Estimates for ideal, clean interfaces

Ca(001) on SrSnO3(001) (orthorhombic perovskite structure) was studied in surrogate r²SCAN+rVV10 (remark: this method failed a lab check: a work of adhesion's change between two substrates), where its interface separation energy equals 2.72 J/m^2.
Within surrogate r²SCAN+rVV10, the TiW (110) (Fd3̄m) [bcc (110)]/BaAg₂ (011) (Imma) interface is found to have a work of separation per unit area of 1.93 J/m^2.
an Os (0001)/scheelite-type SrMoO₄ (001) stack was studied in surrogate r²SCAN+rVV10 (remark: this method failed a lab check: a work of adhesion's change between two substrates), where its interface separation energy equals 0.95 J/m^2.
Within surrogate r²SCAN+rVV10, the Ag₂BaS₂ (0001) (P3̄m1)/CdS (0001)A (P6₃mc) interface is found to have a work of separation per unit area of 0.76 J/m^2.
Within surrogate r²SCAN+rVV10, the AlAs (110) (F4̄3m)/Ga₂AsP (100) (P4̄m2) [zincblende (110)] interface is found to have a work of separation per unit area of 2.02 J/m^2.
Im-3m W(100) on P212121 Ag2GeO3(001) was studied in surrogate r²SCAN+rVV10 (remark: this method failed a lab check: work of separation), where its work of separation per unit area equals 3.35 J/m^2.
Within surrogate r²SCAN+rVV10, the HoS (100) (Fm3̄m)/Pd₄S (001) (P4̄2₁c) interface is found to have a work of separation per unit area of 2.53 J/m^2.
the Pd₃Sn (111) (Pm3̄m)/ScAl₃ (111) (Pm3̄m) interface was studied in surrogate r²SCAN+rVV10, where its work of separation per unit area equals 3.41 J/m^2.
the KSmS₂ (101̄1) (R3̄m)/BaAgSb (101̄2) (P6₃/mmc) interface was studied in surrogate r²SCAN+rVV10, where its work of separation per unit area equals 0.57 J/m^2.
Pnma Cr3C(010) on Pm-3m VIr3(111) was studied in surrogate r²SCAN+rVV10, where its work of separation per unit area equals 6.15 J/m^2.
the Zr₂Si (101) (I4/mcm)/NiSi (001) (Pnma) interface was studied in surrogate r²SCAN+rVV10, where its work of separation per unit area equals 3.82 J/m^2.
the ZrO₂ (110) (Fm3̄m)/BaSb₂O₆ (101̄2) (P3̄1m) interface was studied in surrogate r²SCAN+rVV10, where its work of separation per unit area equals 1.96 J/m^2.
the BaAg₂ (011) (Imma)/BN (0001) (P6₃/mmc) interface was studied in surrogate r²SCAN+rVV10 (remark: this method failed a lab check: work of separation), where its work of separation per unit area equals 0.42 J/m^2.
the LaTe (100) (Fm3̄m)/MgF₂ (100) (P4₂/mnm) interface was studied in surrogate r²SCAN+rVV10 (remark: this method failed a lab check: work of separation), where its work of separation per unit area equals 0.68 J/m^2.
the Ta₂C (0001) (P3̄m1)/ZrRh₃ (111) (Pm3̄m) interface was studied in surrogate r²SCAN+rVV10, where its work of separation per unit area equals 5.46 J/m^2.
P-3m1 HfS2(0001) on Pnma BaCeO3(010) was studied in surrogate r²SCAN+rVV10, where its work of separation per unit area equals 0.64 J/m^2.
Within surrogate r²SCAN+rVV10, the ScPd₃ (111) (Pm3̄m)/Ba₂PCl (0001) (R3̄m) interface (remark: this method failed a lab check: work of separation) is found to have a work of separation per unit area of 0.83 J/m^2.
Within surrogate r²SCAN+rVV10, the CaHBr (001) (P4/nmm)/MnO₂ (100) (P4₂/mnm) interface is found to have a work of separation per unit area of 0.31 J/m^2.
Within surrogate r²SCAN+rVV10, the BaAg₂ (011) (Imma)/Zr₅Te₄ (110) (I4/m) interface is found to have a work of separation per unit area of 0.88 J/m^2.
the HfPdSn (110) (F4̄3m)/RbSmO₂ (101̄4) (R3̄m) interface was studied in surrogate r²SCAN+rVV10, where its work of separation per unit area equals 1.28 J/m^2.
the Cs₂S₃ (110) (Cmc2₁)/CsN₃ (100) (I4/mcm) interface was studied in surrogate r²SCAN+rVV10, where its work of separation per unit area equals 0.31 J/m^2.
Within surrogate r²SCAN+rVV10, P4/mmm CoPt(001) on Pm-3m PdCu3(110) is found to have a work of separation per unit area of 3.77 J/m^2.
P4/mmm TiAl(101) on Fm-3m Ir(100) was studied in surrogate r²SCAN+rVV10, where its work of separation per unit area equals 6.01 J/m^2.
Within surrogate r²SCAN+rVV10, Fm-3m Rb2O(111) on Pm-3m BaZrO3(110) is found to have a work of separation per unit area of 0.34 J/m^2.
Pt(111) on Bi2O3(010) (bismite structure) was studied in surrogate r²SCAN+rVV10 (remark: this method failed a lab check: a work of adhesion's change between two substrates), where its interface separation energy equals 0.97 J/m^2.
Within surrogate r²SCAN+rVV10, the Sr (101̄1) (P6₃/mmc)/CoGa₃ (111) (P4₂/mnm) interface is found to have a work of separation per unit area of 1.91 J/m^2.
Within surrogate r²SCAN+rVV10, the BaO₂H₂ (001) (P2₁/c)/CuPN₂ (100) (I4̄2d) interface is found to have a work of separation per unit area of 1.24 J/m^2.
the Ag (111) (Fm3̄m)/InGaSb₂ (100) (P4̄m2) [zincblende (110)] interface was studied in surrogate r²SCAN+rVV10 (remark: this method failed a lab check: work of separation), where its work of separation per unit area equals 1.15 J/m^2.
Within surrogate r²SCAN+rVV10, Pnma CaTiO3(010) on Pca21 CoAsS(010) is found to have a work of separation per unit area of 0.82 J/m^2.
Within surrogate r²SCAN+rVV10, the Os (0001) (P6₃/mmc)/LiO (0001) (P6₃/mmc) interface (remark: this method failed a lab check: work of separation) is found to have a work of separation per unit area of 1.09 J/m^2.
the InGaP₂ (100) (P4̄m2) [zincblende (110)]/SiO₂ (100) (P4₁2₁2) interface was studied in surrogate r²SCAN+rVV10, where its work of separation per unit area equals 1.66 J/m^2.
the ZrTe₃ (101̄) (P2₁/m)/LaMg (110) (Pm3̄m) interface was studied in surrogate r²SCAN+rVV10, where its work of separation per unit area equals 2.11 J/m^2.